These calculated values have been blurred a little, so none is exact.

Estimated transition level ε(4+/3+) measured from the VBM for Ga on Sn's site next to N on O's site in rutile SnO2 (P42/mnm) (remark: Ga_Sn–N_O(+4) may not be converged; Ga_Sn–N_O(+3) has rearranged away from the named sites) (approximate r2SCAN): about 1.0 eV.
In the case of Ge diffusing interstitially in wurtzite BeO (+4 charge state) (remark: In r2SCAN another form that isn't compact lies up to 0.2 eV below the one that the barrier counts from), the migration energy (E_m) for three-dimensional transport from approximate r2SCAN is 2.97 eV.
In the case of substitutional As on Si site 1 (3 Ti, 2 Ge and 1 Si neighbors) in plane 1 of the amorphous Ti0.62(Si,Ge)0.38/Si0.5Ge0.5 interface (sample 3), the electron SBH shift from approximate r²SCAN (VASP, unrelaxed, k points: 4) is -0.1 eV.
With the approximate r²SCAN+rVV10 with HSE06 band edges functional, the Φ_Bp for Ca2N/1L InSe (remark: the sheet didn't stay whole; this method failed a lab check: a barrier's change between two contacts, against spectra) works out to about 1.85 eV.
For the electron SBH shift of substitutional As on Ge site 3 of plane 4, with 1 Ge and 3 Si nearest neighbors, in sample 2 of an amorphous Ti0.50(Si,Ge)0.50 contact to Si0.5Ge0.5, approximate HSE06 + spin-orbit coupling yields -0.4 eV.
System: the InPO4(011) (Cmcm)/HfO2(010) (Pbca) heterojunction; functional: approximate r²SCAN+rVV10 with HSE06 band edges; VBO (film relative to the substrate): 1.37 eV.
Within the approximate r2SCAN approximation, the unrelaxed work of separation for the crystalline Ti3HfC4/amorphous HfO2 interface, with 4.5 O/nm² at the interface (remark: a learned potential made the glass) takes the value about 3.92 J/m².
Note on a Σ3(111) grain boundary in Ir with H at interstitial site 1: segregation energy normalised per defect with approximate r²SCAN (Ansatz, relaxing) is -0.23 eV.
The E_seg (from bulk Si) that approximate r2SCAN assigns to Pb substituting for Si at the interface between GaP and the Si(001) substrate (0.84×10¹⁴ per cm²) is -0.06 eV.
The approximate HSE06 value of the binding energy E_b for neutral defects (energy released on pairing) for a B–vacancy defect pair (BGa–VGa) in GaN (remark: B_Ga–v_Ga can rearrange into a lower defect) is about 0.6 eV.
In approximate r2SCAN, the E_seg (from bulk Si) associated with a substitutional Al impurity (Ge or Si site) at the Ge-on-Si(110) interface (0.8×10¹⁴ per cm²) is -0.58 eV.
Approximate r²SCAN (Ansatz, on a learned potential's structure, grain ang: 13, mesh ang: 32, relaxed ang: 9) | the Ir Σ13(134) GB with interstitial C (site 3), substitutional F (expanded site) and substitutional N (compressed site) | segregation energy normalised per defect | -1.5 eV
